Estimates from a network trained on simulations for materials that may not exist (not calculations):

| formula | method | remark | electron barrier height [eV] |
|---|---|---|---|
| molybdenum ditelluride monolayer contacted by platinum ditelluride | ML-r2SCAN+rVV10 with HSE06 band edges | this method failed a lab check | 0.62 |
| monolayer α-In2Se3 (octahedral In down) on Os(0001) | ML-r2SCAN+rVV10 with HSE06 band edges | this method failed a lab check | -0.21 |
| platinum diselenide monolayer contacted by molybdenum disilicide (110) | ML-r2SCAN+rVV10 with HSE06 band edges | this method failed a lab check | 0.85 |
| hafnium diselenide monolayer contacted by gold (110) | ML-r2SCAN+rVV10 with HSE06 band edges | this method failed a lab check | 0.23 |
| platinum diselenide monolayer contacted by aluminum (110) | ML-r2SCAN+rVV10 with HSE06 band edges | this method failed a lab check | 0.86 |
| bismuth oxybromide monolayer contacted by tantalum (110) | ML-r2SCAN+rVV10 with HSE06 band edges | this method failed a lab check | -0.63 |
| platinum diselenide monolayer contacted by cobalt disilicide (111) | ML-r2SCAN+rVV10 with HSE06 band edges | this method failed a lab check | 0.89 |
| antimony telluride monolayer contacted by molybdenum disilicide (110) | ML-r2SCAN+rVV10 with HSE06 band edges | this method failed a lab check | -0.24 |
| WSSe monolayer (Se side down) contacted by gold (110) | ML-r2SCAN+rVV10 with HSE06 band edges | this method failed a lab check | 0.90 |
| monolayer arsenene on Co(10-10) | ML-r2SCAN+rVV10 with HSE06 band edges | this method failed a lab check | 0.82 |
| titanium trisulfide monolayer contacted by bismuth (0001) | ML-r2SCAN+rVV10 with HSE06 band edges | this method failed a lab check | 0.24 |
| monolayer WS2 on VTe2 | ML-r2SCAN+rVV10 with HSE06 band edges | this method failed a lab check | 1.06 |
| antimonene monolayer contacted by ruthenium (10-10) | ML-r2SCAN+rVV10 with HSE06 band edges | this method failed a lab check | 0.96 |
| monolayer MoTe2 on Sb(0001) | ML-r2SCAN+rVV10 with HSE06 band edges | this method failed a lab check | 0.35 |
| bismuth oxyiodide monolayer contacted by nickel (110) | ML-r2SCAN+rVV10 with HSE06 band edges | this method failed a lab check | -0.58 |
| monolayer SnSe on Re(0001) | ML-r2SCAN+rVV10 with HSE06 band edges | this method failed a lab check | 0.73 |
| gallium(II) sulfide monolayer contacted by lead (111) | ML-r2SCAN+rVV10 with HSE06 band edges | this method failed a lab check | 0.45 |
| α-In2Se3 monolayer (octahedral indium down) contacted by molybdenum (100) | ML-r2SCAN+rVV10 with HSE06 band edges | this method failed a lab check | 0.05 |
| germanium selenide monolayer contacted by zinc (10-10) | ML-r2SCAN+rVV10 with HSE06 band edges | this method failed a lab check | 0.85 |
| monolayer MoSe2 on Cd(0001) | ML-r2SCAN+rVV10 with HSE06 band edges | this method failed a lab check | 0.38 |
| WSi2N4 monolayer contacted by osmium (0001) | ML-r2SCAN+rVV10 with HSE06 band edges | this method failed a lab check | 1.63 |
| tin disulfide monolayer contacted by AuIn2 (111) | ML-r2SCAN+rVV10 with HSE06 band edges | this method failed a lab check | 0.18 |
| molybdenum ditelluride monolayer contacted by niobium carbide (100) | ML-r2SCAN+rVV10 with HSE06 band edges | this method failed a lab check | 0.25 |
| tin disulfide monolayer contacted by silver (110) | ML-r2SCAN+rVV10 with HSE06 band edges | this method failed a lab check | 0.14 |
| gallium selenide monolayer contacted by CuZn (110) | ML-r2SCAN+rVV10 with HSE06 band edges | this method failed a lab check | 0.97 |
| tungsten disulfide monolayer contacted by titanium nitride (110) | ML-r2SCAN+rVV10 with HSE06 band edges | this method failed a lab check | 0.32 |
| platinum ditelluride monolayer contacted by vanadium disulfide | ML-r2SCAN+rVV10 with HSE06 band edges | this method failed a lab check | 0.91 |
| bismuth telluride monolayer contacted by rhodium (111) | ML-r2SCAN+rVV10 with HSE06 band edges | this method failed a lab check | -0.59 |
| monolayer WSe2 on Pt3Sn(111) | ML-r2SCAN+rVV10 with HSE06 band edges | this method failed a lab check | 0.97 |
| arsenene monolayer contacted by lead (111) | ML-r2SCAN+rVV10 with HSE06 band edges | this method failed a lab check | 0.59 |
| monolayer TiS3 on Ni(111) | ML-r2SCAN+rVV10 with HSE06 band edges | this method failed a lab check | 0.19 |